# Output of a DFT surrogate for possibly hypothetical materials

an ML model of a learned potential predicts that amorphous Ge27Sb7Se66 has a volumetric mass density of 4.16 g cm⁻³.

an ML model of a learned potential gives amorphous silicon tantalum titanium oxynitride (Ta/(Si+Ta+Ti) = 0.17, Ti/(Si+Ta+Ti) = 0.09, N/(N+O) = 0.39) a volumetric mass density of 3.72 g cm⁻³.

an ML model of a learned potential predicts that amorphous Si70Al30 oxynitride with 33% N has a volumetric mass density of 2.69 g cm⁻³.

an ML model of a learned potential predicts that amorphous Mg₀.₇₆Si₀.₂Sr₀.₀₄O₁.₂ has a volumetric mass density of 2.97 g cm⁻³.

an ML model of a learned potential predicts that amorphous Si81La19 oxide has a volumetric mass density of 2.98 g cm⁻³.

an ML model of a learned potential predicts that amorphous Si₀.₀₉As₀.₃₃S₀.₅₈ has a volumetric mass density of 2.65 g cm⁻³.

an ML model of a learned potential gives amorphous Si₀.₈₄Mg₀.₁₆O₁.₈₄ a volumetric mass density of 2.27 g cm⁻³.

an ML model of a learned potential predicts that amorphous silicon tantalum oxynitride (Ta/(Si+Ta) = 0.03, N/(N+O) = 0.25) has a volumetric mass density of 2.68 g cm⁻³.

an ML model of a learned potential predicts that amorphous silicon tantalum magnesium oxynitride (Ta/(Si+Ta+Mg) = 0.4, Mg/(Si+Ta+Mg) = 0.16, N/(N+O) = 0.1) has a volumetric mass density of 4.71 g cm⁻³.

an ML model of a learned potential predicts that amorphous As₀.₀₉Te₀.₀₃Se₀.₈₈ has a volumetric mass density of 4.16 g cm⁻³.

an ML model of a learned potential gives amorphous Ga66Ta34 oxynitride with 37% N a volumetric mass density of 5.84 g cm⁻³.

an ML model of a learned potential gives amorphous Ge₀.₀₆Sb₀.₁₆Te₀.₅₉Se₀.₁₉ a volumetric mass density of 5.55 g cm⁻³.

an ML model of a learned potential gives amorphous silicon strontium oxynitride (Sr/(Si+Sr) = 0.16, N/(N+O) = 0.35) a volumetric mass density of 2.94 g cm⁻³.

an ML model of a learned potential predicts that amorphous Ge₀.₃Si₀.₁₃As₀.₀₂Te₀.₅₅ has a volumetric mass density of 4.93 g cm⁻³.

an ML model of a learned potential predicts that amorphous Si63La37 oxide has a volumetric mass density of 3.90 g cm⁻³.

an ML model of a learned potential predicts that amorphous As74Ta26 oxide has a volumetric mass density of 4.56 g cm⁻³.

an ML model of a learned potential predicts that amorphous silicon strontium oxynitride (Sr/(Si+Sr) = 0.47, N/(N+O) = 0.35) has a volumetric mass density of 3.68 g cm⁻³.

an ML model of a learned potential gives amorphous Si₀.₂₅Sb₀.₀₉S₀.₆₆ a volumetric mass density of 2.08 g cm⁻³.

an ML model of a learned potential predicts that amorphous Mg₀.₃₉Si₀.₃₆Al₀.₂₅O₁.₄₈ has a volumetric mass density of 2.66 g cm⁻³.

an ML model of a learned potential predicts that amorphous Si₀.₆₈La₀.₃₂O₁.₈₄ has a volumetric mass density of 3.63 g cm⁻³.

an ML model of a learned potential gives amorphous Te49La33Al11Ta7 oxide a volumetric mass density of 5.24 g cm⁻³.

an ML model of a learned potential predicts that amorphous La₀.₅₄Si₀.₃₉Ta₀.₀₇O₁.₇₇ has a volumetric mass density of 5.14 g cm⁻³.

an ML model of a learned potential predicts that amorphous Ta₀.₅Si₀.₃₃Y₀.₀₉Ti₀.₀₈O₂.₂₁ has a volumetric mass density of 5.03 g cm⁻³.

an ML model of a learned potential predicts that amorphous silicon yttrium titanium oxynitride (Y/(Si+Y+Ti) = 0.15, Ti/(Si+Y+Ti) = 0.05, N/(N+O) = 0.22) has a volumetric mass density of 2.92 g cm⁻³.

an ML model of a learned potential predicts that amorphous Si₀.₄₂Mg₀.₃₅Ti₀.₂₃O₁.₆₅ has a volumetric mass density of 2.91 g cm⁻³.

an ML model of a learned potential predicts that amorphous S56Ti44 oxynitride with 7% N has a volumetric mass density of 3.41 g cm⁻³.

an ML model of a learned potential predicts that amorphous Si₀.₁₁As₀.₄₆Se₀.₃S₀.₁₃ has a volumetric mass density of 3.65 g cm⁻³.

an ML model of a learned potential gives amorphous silicon scandium oxynitride (Sc/(Si+Sc) = 0.16, N/(N+O) = 0.35) a volumetric mass density of 2.75 g cm⁻³.

an ML model of a learned potential gives amorphous Ge10Se90 a volumetric mass density of 4.02 g cm⁻³.

an ML model of a learned potential gives amorphous Si65Y35 oxynitride with 32% N a volumetric mass density of 3.65 g cm⁻³.

an ML model of a learned potential gives amorphous Ga₀.₂₃As₀.₁₇Sb₀.₀₉Se₀.₅₁ a volumetric mass density of 4.77 g cm⁻³.

an ML model of a learned potential gives amorphous Ge₀.₂₂As₀.₁S₀.₆₈ a volumetric mass density of 2.48 g cm⁻³.